Predictions of a model fitted to DFT for materials that may not exist (not calculations):

With ML-r2SCAN with HSE06 band edges, we obtain for a LaZn/InGaP₂ (001) stack (remark: this method failed a lab check) an electron barrier of 0.5 eV.

With ML-r2SCAN with HSE06 band edges, we obtain for a LaRh₃/O-terminated diamond (110) stack (remark: this method failed a lab check) an electron barrier of 3.6 eV.